Estimates, from a fitted model

For each compound: ML-estimated atomic volume [Å³]; ML-estimated thermal conductivity [W m⁻¹ K⁻¹]; ML-estimated bulk modulus [GPa]
Li5Si3Ni3 = 12.49 44.7 77
Rb₂NaZn₂H₅C₃.₇₆Ge₀.₂₄O₁₄ = 11.55 1.00 35.1
NaCa2Si3HS9 = 21.3 1.38 34.5
Li2Pt3S4 = 17.53 6.5 74
Fe₄Al₁₂Co₅Gd₅Si₆ = 15.69 5.5 117
Ta₂PdO₆ (tantalum palladium oxide) = 11.83 7.0 211
CaBa₂SeO₆ (space group No. 225) = 13.94 3.08 125
SrCaZr₂O₆ (strontium calcium zirconium oxide) (space group No. 121) = 13.34 2.97 153
SrSe₄ (strontium selenide) = 27.8 0.83 28.2
Ca₂Ga₂O₅ (calcium gallium oxide) = 12.39 4.39 142
SmMgAsO = 18.79 4.07 85
HoI₃O₉ = 15.11 1.15 45.1
Bi4LiRu2S13 = 21.6 1.44 45.4
intermetallic Hf₅RuPb₃ = 21.2 5.6 119
PrGa₂C₂ (praseodymium gallium carbide) = 14.72 18.0 117
NaW₃Gd₃Cl₄ (sodium tungsten gadolinium chloride) = 22.7 1.91 59